README: all listed values are machine-learned estimates of what the stated method would give and should not be cited as calculations or measurements. Some random noise has been added.

According to ML-r2SCAN+rVV10, the work of separation (relaxed, with the impurity staying on whichever surface gives the lower energy) for Ba(110) on β-NaFeO2-type MgSiN2(100) with 3.1e14 atoms/cm² of N trapped beneath the film (remark: this method failed its lab check) equals 1.90 J/m².
Applied to Ni(111) on rutile-type IrO2(110) with H at 13.8 atoms per nm² where the two meet (remark: not checked against measurements), ML-r2SCAN gives the work of separation (relaxed, with the impurity staying on whichever surface gives the lower energy) as 0.8 J/m².
For the interface between TiN(001) and rock salt-type NaCl(001) containing a sheet density of 3.9e14 C atoms per cm² (remark: this method failed a lab check: a work of adhesion's change between two substrates), the relaxed work of separation expected from ML-r2SCAN+rVV10 is 0.29 J/m².
ML-r2SCAN+rVV10 predicts the relaxed film-substrate work of separation for Sn(100) on orthorhombic perovskite-type LaGaO3(120) with C at 4.1 atoms per nm² trapped beneath the film (remark: this method failed a lab check: a work of adhesion's change between two substrates) to be 0.6 J/m2.
The table lists the ML-r2SCAN relaxed work of separation for an overlayer of Cu(111) on SrF2(110) (fluorite structure) with 0.56 ML of Mg at the buried interface (remark: not checked against measurements) as 0.8 J/m2.
Within ML-r2SCAN, the relaxed interfacial work of separation for MgAl2O4(001) (spinel structure) coated with V(110), with O at 11.5 atoms per nm² at the boundary (remark: not checked against measurements) comes to about 0.3 J/m².
If you need the relaxed work of adhesion for Zr(0001)/Hf-ended HfB2(0001) (aluminium diboride structure) with Zr at a coverage of 0.57 ML between film and substrate (remark: this method has passed no lab check, and failed one on pairs that react), ML-r2SCAN+rVV10 gives about 3.7 J/m2.
The ML-r2SCAN+rVV10 relaxed work of separation for the Cd(0001)-on-MnP-type NiGe(111) interface carrying S at 0.91 monolayer coverage (remark: this method has passed no lab check, and failed one on pairs that react) is 1.01 J/m².
